Estimates, from a fitted model

For each compound: ML-estimated room-temperature thermal conductivity [W/(m K)]; ML-estimated rigidity modulus [GPa]
LiNiSb 34 36
SnSe<sub>3</sub> 1.5 15
MnAsSe<sub>3</sub> (R-3) 3.7 18
AgCeS<sub>2</sub> 1.1 27
Cu<sub>0.26</sub>Zn<sub>0.74</sub>O 9 38
Rb<sub>3</sub>Bi<sub>2</sub>I<sub>6</sub>Cl<sub>3</sub> 0.24 6.9
AlTe<sub>6</sub>Bi<sub>3</sub> (R3m) 0.61 15
Bi<sub>3</sub>FeO<sub>6</sub> 1.6 33
Zr<sub>0.21</sub>Ti<sub>0.79</sub>CoSb 14 78
K<sub>2</sub>Ni<sub>3</sub>Ge<sub>5</sub>S<sub>14</sub> 1.9 15
YbTlS2 1.4 24
Sm<sub>4</sub>Bi<sub>5</sub>RhO<sub>15</sub> 1.0 42
NiO<sub>4</sub>V<sub>2</sub> 6.5 57
AlS 12 21
CoHfTa<sub>2</sub>O<sub>8</sub> 2.3 90
AgHSe 0.75 10
YPPd 3.1 57
Mn<sub>0.8245</sub>Co<sub>0.1455</sub>Fe<sub>0.02</sub>Mg<sub>0.005</sub>CO<sub>3</sub> 4.0 44
Ba0.78Sr0.22F2 3.1 27
Ru<sub>2</sub>Sn<sub>3</sub>S<sub>3</sub> (R-3) 3.6 53
Sn<sub>2</sub>IF<sub>13</sub> 1.2 12
BaHgP<sub>2</sub>O<sub>7</sub> 1.3 27
RbAg<sub>2</sub>Lu<sub>3</sub>Se<sub>6</sub> (P2<sub>1</sub>/c) 0.9 26
Mg<sub>2</sub>Ge<sub>0.37</sub>Si<sub>0.63</sub> 4.0 47